According to ML-DFT (r2SCAN), a (31-1)-oriented surface of Ba2PtIrO6 (space group C2/m, #12) (from the bulk band edges) has a valence band maximum below the vacuum level of 4.7 eV.

At the ML-DFT (r2SCAN) level, Si0.6Al0.4O1.8 glass (remark: a learned potential made the glass) shows an estimated band gap including tail states of 4.7 eV.

According to ML-DFT (r2SCAN), LiCrGeS4 (space group P-1, #2) (remark: without LO-TO splitting) has a highest Γ-point phonon frequency of 415 1/cm.

At the ML-r2SCAN+rVV10 with HSE06 band edges level, 1L-MoS2/PdTe2 (remark: this method failed a lab check) shows an electron Schottky barrier of 0.7 eV.

At the ML model of a dielectric-dependent hybrid + SOC level, the β-Al0.75In0.5Ga0.75O3/β-Al0.75Ga1.25O3 heterojunction, (−201) orientation, at the in-plane lattice constant of β-In0.25Ga1.75O3 (remark: this method failed a lab check) shows an E_v(β-Al0.75In0.5Ga0.75O3) - E_v(β-Al0.75Ga1.25O3) of 0.3 eV.

According to ML-r2SCAN with HSE06's shift, amorphous Ta48Hf25B17Zr10 oxide (remark: a learned potential made the glass; this method failed a lab check) has an estimated optical band gap (Tauc) of 4.9 eV.

At the ML-DFT (r2SCAN) level, Pb3SnO8 (space group Immm, #71) shows a shear modulus of 59 GPa.

According to ML-r2SCAN with HSE06 band edges, CaPb3 on Si(110), with segregated Ga (remark: this method failed a lab check) has an electron Schottky barrier of 0.7 eV.